{"formula": "amorphous Sb14Ge12Ag4Se70", "xc": "ML-r2SCAN+rVV10", "remark": "a learned potential made the glass", "density [g/cm³]": 4.8}
{"formula": "amorphous (Nb2O5)0.87(La2O3)0.13", "xc": "ML-r2SCAN+rVV10", "remark": "a learned potential made the glass", "density [g/cm³]": 4.6}